Learned estimates of DFT results for real and hypothetical materials (not calculations):

ML-DFT (r2SCAN) run on Ru2GeO5 (P4/m) finished: predicted Eg = 0.0 eV